Note: every value here is a machine-learned estimate of the named method's result; none was calculated or measured. Some random noise has been added.

Question: For substitutional S on the Ge site directly beside Co on the Si sublattice in SiGe, ordered as zinc blende (the real alloy is random), what is the neutral binding energy (referenced to the two isolated neutral defects, positive if pairing is favoured) in ML-HSE06? Answer: 2.4 eV.
[ML-r2SCAN] The interfacial segregation energy (energy at the preferred interface site, taking the semiconductor interior as zero) for the Pt2Ge/Si(111) heterointerface hosting an extra Cr atom between lattice sites (remark: an idealized interface) is -1.49 eV.
Note that the ML-HSE06 pair dissociation energy (energy needed to split the neutral pair into isolated neutral defects) for the nearest-neighbour pair of Ag at an interstitial site and the Cr-on-Si substitution in Si (Fd-3m) is about 3.38 eV.
Density functional theory with ML-HSE06 puts the neutral binding energy (referenced to the two isolated neutral defects, positive if pairing is favoured) for the 1NN complex of F at an interstitial site with Al on the Zn sublattice in ZnS (F-43m) at 4.3 eV.
The table lists the ML-r2SCAN segregation energy (dopant energy at the best interface site minus that inside the semiconductor) for the Ga_Si substitutional defect at the junction of NbIr and Si(110) (remark: an idealized interface) as about -0.75 eV.
According to ML-r2SCAN, the dopant segregation energy (positive if the dopant prefers the semiconductor interior to every interface site) for the Ir/Si(111) heterointerface hosting Mo at an interstitial site (remark: an idealized interface) equals about -1.65 eV.
The ML-r2SCAN result for the work of separation after relaxation of an overlayer of Pd(001) on Pd-ended PdCoO2(0001) (delafossite structure) with Cl at an areal density of 10.9 nm^-2 at the buried interface (remark: not checked against measurements) is about 1.29 J/m2.
The interface segregation energy that ML-r2SCAN assigns to one Ag atom in an interstitial position at an interface site in the AuGa (relaxed from COD 9008926)/SiGe(110) stack (remark: an idealized interface) is -2.6 eV.
The table lists the ML-HSE06 defect-pair binding energy (all species neutral, positive for attraction) for the first-neighbour pair formed by one W atom in an interstitial position and the Sb-on-P substitution in GaP as 0.0 eV.
With exchange and correlation described by ML-HSE06, the interstitial binding energy (relative to the existing neutral cluster and a distant neutral interstitial, positive if bound) for a vacancy whose nearest neighbours include two Ga in silicon after capturing a single Ru interstitial is about 3.08 eV.
For the stepwise interstitial binding energy for Zn at an interstitial site bound to a single BV defect in Ge (Fd-3m) (remark: all defects neutral), the ML-HSE06 value is 5.36 eV.
ML-r2SCAN predicts the work of separation (relaxed, with the impurity staying on whichever surface gives the lower energy) for an overlayer of Re(0001) on Hf-ended orthorhombic perovskite-type SrHfO3(010) with F at a dose of 1.0e15 cm^-2 at the buried interface (remark: not checked against measurements) to be about 1.1 J/m².
According to ML-HSE06, the neutral binding energy (referenced to the two isolated neutral defects, positive if pairing is favoured) for an extra S atom between lattice sites next to one Pd atom in an interstitial position in GeO2 (P3121) equals about 3.88 eV.
According to ML-HSE06, the neutral-pair binding energy for F occupying one S site paired with one F atom adsorbed on the sheet at nearest-neighbour distance in monolayer MoS2 equals 2.07 eV.
The ML-HSE06 data give the defect binding energy (pair and separate parts all uncharged, positive means bound) for a pair of adjacent defects in Si comprising H at an interstitial site and interstitial Sc as about 1.5 eV.
For the Ru(0001)/BiOCl(001) (matlockite structure) boundary decorated with B at a coverage of 2/3 ML (remark: this method failed a lab check: a work of adhesion's change between two substrates), ML-r2SCAN+rVV10 gives the film-substrate work of separation (including relaxation, with the impurity remaining on the surface where it is more stable) as 0.35 J/m².
For reference, the ML-HSE06 neutral-pair binding energy (positive when the pair is more stable than its separate neutral parts) for interstitial Pd immediately neighbouring Y occupying one Ce site in CeO2 (Fm-3m) is 0.99 eV.
The predicted binding energy (separated minus paired, all defects neutral) for the nearest-neighbour pair of interstitial Ag and Bi at a site normally held by Sb in GaSb, using ML-HSE06, is 0.1 eV.
